Surrogate-model predictions

1. RuAl(110)/orthorhombic perovskite-type CaTiO₃(100) stack: ML-r²SCAN+rVV10 (remark: this method failed a lab check: a work of adhesion's change between two substrates) work of separation 1.5 J/m²
2. film of NbBO₄(100) (I4₁/amd) on GaN(101̄0) (P6₃mc): ML-r²SCAN+rVV10 work of separation 0.93 J/m²
3. film of BN(110) (F4̄3m) on LaN(100) (Fm3̄m): ML-r²SCAN+rVV10 work of separation 1.61 J/m²
4. film of ScRh₃(100) (Pm3̄m) on MgSc₂S₄(100) (Fd3̄m): ML-r²SCAN+rVV10 (remark: this method failed a lab check: work of separation) work of separation 2.32 J/m²
5. film of NaHF₂(011̄2) (R3̄m) on SnO₂(110) (P4₂/mnm): ML-r²SCAN+rVV10 work of separation 0.95 J/m²
6. film of C(0001) (P6₃/mmc) on Si₂N₂O(010) (Cmc2₁): ML-r²SCAN+rVV10 (remark: this method failed a lab check: work of separation) work of separation 0.32 J/m²
7. film of Rh(100) (Fm3̄m) on NbN(101̄1) (P6̄m2): ML-r²SCAN+rVV10 work of separation 4.77 J/m²
8. Ce(001)/fluorite-type SrF₂(111) stack: ML-r²SCAN+rVV10 (remark: this method failed a lab check: a work of adhesion's change between two substrates) work of separation 0.71 J/m²